ML estimates for materials that may not exist (not calculations).

compound & theory & areal energy density of the interface [J m⁻²] \\
\hline
BAs (001)–HfNi2Si2 interface & ML-r2SCAN meta-GGA & 1.29 \\
ZrVSi on diamond(001) & ML-r2SCAN meta-GGA & 3.47 \\
InGaP2 (110)–Nb3Pt interface & ML-r2SCAN meta-GGA & 0.45 \\
BAs (001)–PtPb4 interface & ML-r2SCAN meta-GGA & 0.55 \\
ZnO (000-1)–Pt3Sn interface & ML-r2SCAN meta-GGA & 1.05 \\
Al on AlP(110) & ML-r2SCAN meta-GGA & 1.04 \\
TiC on Ge(110) & ML-r2SCAN meta-GGA & 0.69 \\
4H-SiC (000-1)–Ti3Ga interface & ML-r2SCAN meta-GGA & 0.38 \\
RuAl on AlGaN2(10-10) & ML-r2SCAN meta-GGA & 2.09 \\
AuGa on c-BN(110) & ML-r2SCAN meta-GGA & 3.62 \\
InGaP2 (110)–NbB2 interface & ML-r2SCAN meta-GGA & 1.12 \\
AlGaN2 (0001)–ZrSi interface & ML-r2SCAN meta-GGA & 0.87 \\
CdZnTe2 (110)–ScNiSi interface & ML-r2SCAN meta-GGA & 0.45 \\
V2H on AlGaAs2(001) & ML-r2SCAN meta-GGA & 0.91 \\
CuAl2 on AlGaN2(10-10) & ML-r2SCAN meta-GGA & 0.46 \\
H-terminated diamond (111)–LaTe interface & ML-r2SCAN meta-GGA & -0.50 \\
RhGa on Si(111) & ML-r2SCAN meta-GGA & 0.26 \\
diamond (111)–Zr2Si interface & ML-r2SCAN meta-GGA & 3.09 \\
AlGaN2 (0001)–Zr2Ga interface & ML-r2SCAN meta-GGA & -0.76 \\
Si (111)–Ta5B6 interface, with segregated Te & ML-r2SCAN meta-GGA & 1.76 \\
CdSe (0001)–CaSi2 interface & ML-r2SCAN meta-GGA & -1.74 \\
Ru on AlAs(001) & ML-r2SCAN meta-GGA & 1.42 \\
GaN (10-10)–Sc5Si3 interface & ML-r2SCAN meta-GGA & -0.20 \\
3C-SiC (100)–W2B interface & ML-r2SCAN meta-GGA & 2.59 \\
ZrRuSi on InGaAs2(110) & ML-r2SCAN meta-GGA & 0.81 \\
Ru2B3 on AlGaAs2(001) & ML-r2SCAN meta-GGA & 1.36 \\
Si (111)–YIr2 interface & ML-r2SCAN meta-GGA & -0.34 \\
TiAl2 on Si(111), with segregated As & ML-r2SCAN meta-GGA & 0.85 \\
c-BN (001)–Y3Ge5 interface & ML-r2SCAN meta-GGA & 3.16 \\
GaN (000-1)–NbC interface & ML-r2SCAN meta-GGA & -0.31 \\
AlGaN2 (000-1)–CoGa3 interface & ML-r2SCAN meta-GGA & 1.58 \\
GaAs (100)–VP interface & ML-r2SCAN meta-GGA & 1.55 \\